Surrogate-model predictions

Calculations on cubic GaAs(110) with an orthorhombic ScGe2(021) overlayer with ML-r2SCAN+rVV10 (remark: this method failed a lab check: work of separation) yield a work of separation of 1.35 J/m².
With ML-r2SCAN+rVV10, we obtain for B2 TbMg(100) with a CsCl-type NdCd(111) overlayer a work of separation of 1.94 J/m².
Calculations on I4/mcm AgAuF4(110) on Fm-3m RbF(100) with ML-r2SCAN+rVV10 yield a work of separation of 0.46 J/m².
With ML-r2SCAN+rVV10, we obtain for TiAl(101) in contact with Al-terminated Ti2AlC(0001) (remark: this method has passed no lab check, and failed one on pairs that react) a work of separation of 3.08 J/m².